Within ML-r2SCAN+U+rVV10, GeTiSF6 in P-42m is found to have a formation energy of -2.70 eV/atom.